Machine-learning estimates, not calculations

According to ML-estimated r2SCAN+rVV10, LiTl(110) on scandium fluoride (110) (remark: this method failed a lab check: work of separation) has an interfacial work of separation of 0.8 J/m^2.
According to ML-estimated r2SCAN+rVV10, YCuS2(100) on ruthenium diantimonide (010) has an interfacial work of separation of 0.5 J/m^2.
According to ML-estimated r2SCAN+rVV10, a hafnium(0001)/SrVO3(110) stack (remark: this method has passed no lab check, and failed one on pairs that react) has an interfacial work of separation of 3.2 J/m^2.
According to ML-estimated r2SCAN+rVV10, molybdenum mononitride (10-10) on copper cadmium germanium selenide (001) (remark: this method failed a lab check: work of separation) has an interfacial work of separation of 0.9 J/m^2.
According to ML-estimated r2SCAN+rVV10, BaAg2(011) on HfRu(100) has an interfacial work of separation of 2.4 J/m^2.
According to ML-estimated r2SCAN+rVV10, scandium trialuminide (110) on CuAu3(100) has an interfacial work of separation of 3.1 J/m^2.
According to ML-estimated r2SCAN+rVV10, iron monosilicide (110) on tellurium(10-10) has an interfacial work of separation of 1.6 J/m^2.
According to ML-estimated r2SCAN+rVV10, rhodium(110) on silicon ditelluride (01-11) has an interfacial work of separation of 3.3 J/m^2.